| Crystal | Symmetry | Theory | sub-gap reflectivity R |
|---|---|---|---|
| RhInSr3O6 | R-3c | ML-r2SCAN | 0.128 |
| HfW2O8 | P213 | ML-r2SCAN | 0.086 |